Machine-learning estimates, not calculations

{"formula": "V3Si (100) [Pm-3n] with a MgAu (100) [Pm-3m] overlayer", "xc": "estimated r2SCAN+rVV10", "interfacial work of separation [J/m^2]": 3.34}